Surrogate-model predictions (not simulated directly)

N at the O position (NO) in orthorhombic dicalcium stannate (Pbam, #55) was studied in ML-r2SCAN with HSE06 band edges (remark: further charges may be stable), where its E(0/−) - E_VBM equals 2.43 eV.

Li at the Mg position (LiMg) in orthorhombic InMg2N4Sb (Pmn2_1, #31) was studied in ML-r2SCAN with HSE06 band edges (remark: further charges may be stable), where its E(0/−) - E_VBM equals 0.90 eV.

Within ML-r2SCAN with HSE06 band edges, Mg on Y's site in Y6SeO12 (R-3) (remark: further charges may be stable) is found to have an E(0/−) - E_VBM of 1.41 eV.

Within ML-HSE06, a Na-on-Al antisite defect (NaAl) in rhombohedral sodium aluminum dioxide (R-3m, #166) (remark: further charges may be stable) is found to have an E(0/−) - E_VBM of 1.00 eV.

Within ML-r2SCAN with HSE06 band edges, Nb at the Zr position (NbZr) in orthorhombic copper indium zirconium selenide (CuInZrSe3) (Cmcm, #63) (remark: further charges may be stable) is found to have an E(0/−) - E_VBM of 0.66 eV.

Within ML-DD-RSH-CAM, Se on Ba's site in BaGa2Se4 (P2/m) (remark: further charges may be stable) is found to have an E(0/−) - E_VBM of 1.76 eV.

A B-on-N antisite defect (BN) in hexagonal boron nitride (P6_3/mmc, #194) was studied in ML-HSE06 (remark: further charges may be stable), where its E(0/−) - E_VBM equals 3.22 eV.

C at the O position (CO) in monoclinic NO2S4Y5 (C2/m, #12) was studied in ML-r2SCAN with HSE06 band edges (remark: further charges may be stable), where its E(0/−) - E_VBM equals 1.35 eV.

Within ML-r2SCAN with HSE06 band edges, Mg on Sc's site in ScF3 (Pm-3m) (remark: further charges may be stable) is found to have an E(0/−) - E_VBM of 2.60 eV.

Within ML-r2SCAN with HSE06 band edges, an As vacancy (VAs) in tetragonal As4Be2SiSn (I-4, #82) (remark: further charges may be stable) is found to have an E(0/−) - E_VBM of 0.97 eV.

P at the Te position (PTe) in monoclinic tristrontium tellurate (P2_1/c, #14) was studied in ML-HSE06 (remark: further charges may be stable), where its E(0/−) - E_VBM equals 1.35 eV.

Li at the Zn position (LiZn) in rhombohedral zinc lead oxide (ZnPbO3) (R3c, #161) was studied in ML-DD-RSH-CAM (remark: further charges may be stable), where its E(0/−) - E_VBM equals 0.98 eV.

Within ML-HSE06, an Er vacancy (VEr) in cubic erbium magnesium sulfide (Er2MgS4) (Fd-3m, #227) (remark: further charges may be stable; 4f levels left out) is found to have an E(0/−) - E_VBM of 1.11 eV.

P vacancy in CsPO3 (P213) was studied in ML-r2SCAN with HSE06 band edges (remark: further charges may be stable), where its E(0/−) - E_VBM equals 3.06 eV.

Al on Ge's site in GeSnF6 (P2/c) was studied in ML-r2SCAN+rVV10 with HSE06 band edges (remark: further charges may be stable), where its E(0/−) - E_VBM equals 2.03 eV.

Within ML-r2SCAN with HSE06 band edges, a Mg vacancy (VMg) in trigonal magnesium zirconium titanium oxide (MgZr9Ti8O35) (P321, #150) (remark: further charges may be stable) is found to have an E(0/−) - E_VBM of 1.08 eV.